Predictions of a model fitted to DFT for possibly hypothetical materials (not first-principles results).

an ML model of a learned potential predicts that Si-As-Se glass (23 at.% As and 13 at.% Se, balance Si) has a mass density (ρ) of 3.67 g/cm3.
ML-r2SCAN predicts that the Gd2Bi4O9 (110) surface (I4/m) has a surface energy per unit area of 0.36 J/m2.
ML-r2SCAN+rVV10 with HSE06 band edges predicts that the Al2SiO5(001)/Pd(111) interface has a barrier height Φ_Bn of 4.19 eV.
ML-r2SCAN gives aluminum silicon strontium oxide glass (Si/(Al+Si+Sr) = 0.37, Sr/(Al+Si+Sr) = 0.19) (remark: a learned potential made the glass) a ΔE_form of -3.12 eV atom⁻¹.
ML-r2SCAN+rVV10 gives AcPdI (P-3m1) a lattice contribution to the thermal conductivity at room temperature (directional average, single isotope per element, r2SCAN + BTE) of 1.24 W/m·K.
an ML model of a learned potential gives TeLaScON glass (33.3 at.% Te, 2.7 at.% La, 2.3 at.% Sc, 37 at.% O and 24.7 at.% N) a mass density (ρ) of 4.78 g/cm3.
ML-HSE06 predicts that amorphous Si13Ge9S78 (remark: a learned potential made the glass) has an estimated band gap excluding tail states of 3.33 eV.
ML-r2SCAN+U+rVV10 gives Sn3ICl7 (Cm) an electron effective mass of 1.10 mₑ.
ML-r2SCAN+rVV10 gives BiI3(0001) [R-3] grown on CsF(100) [Fm-3m] (remark: this method failed a lab check) a W_sep of 0.13 J/m2.
ML-r2SCAN+rVV10 predicts that SnTeO4F2 (Cmcm) has a formation energy from the elements of -1.61 eV atom⁻¹.
ML-BEEF-vdW, on RPBE's structures predicts that the ZrSr2N (001) surface (P4/nmm) has a BEEF-vdW hydrogen adsorption energy E_ads of -0.55 eV.
ML-r2SCAN+U+rVV10 gives Cs2KPu3O12 (C2) (remark: without LO-TO splitting) a highest optical phonon frequency at Γ of 847 cm^-1.
ML-r2SCAN with HSE06 band edges predicts that BeCu deposited on SiGe(110) (remark: this method failed a lab check) has a barrier height Φ_Bn of 0.65 eV.
ML-r2SCAN with hybrid band edges predicts that a-Si0.7Ta0.3O2.15 in contact with AlGaAs2 (remark: a learned potential made the glass; this method failed a lab check) has a ΔE_c (Si0.7Ta0.3O2.15 relative to AlGaAs2) of 1.25 eV.
ML-r2SCAN+rVV10 with HSE06 band edges gives P4/nmm AcOBr(001) on Fdd2 PdF4(010) a valence band offset (AcOBr relative to PdF4) of 1.69 eV.
ML-r2SCAN, quasi-harmonic to first order gives Y16GaB9TeC (Cmcm) an average linear CTE at room temperature (r2SCAN) of 10.0 ×10⁻⁶ K⁻¹.
ML-r2SCAN gives the (221) surface of WNi3Rh2 (Cmmm) a surface energy per unit area of 2.41 J/m2.
ML-r2SCAN gives the (001) surface of RuCu4Al5 (P4/mmm) a WF of 4.46 eV.
ML-r2SCAN with HSE06's shift predicts that titanium potassium oxide glass (Ti0.8K0.2O1.7) (remark: a learned potential made the glass; this method failed a lab check) has an estimated Tauc gap of 4.15 eV.
ML-r2SCAN gives silicon boron sodium oxide glass (B/(Si+B+Na) = 0.35, Na/(Si+B+Na) = 0.07) (remark: a learned potential made the glass) a dielectric constant κ (static) of 4.06.
ML-r2SCAN+rVV10 gives Be4Al4Sb3AsSe4 (Pm) an estimated bandgap energy of 1.55 eV.
ML-r2SCAN gives Ti23S25 (Pm) a formation energy from the elements of -1.62 eV atom⁻¹.
ML-r2SCAN+rVV10 gives ZrGeTe4(010) [Cmc21] grown on LaN(100) [Fm-3m] (remark: this method failed a lab check) a W_sep of 0.56 J/m2.
ML-r2SCAN predicts that Ca2GeB2O7 (P-1) (remark: without LO-TO splitting) has a highest optical phonon frequency at Γ of 1265 cm^-1.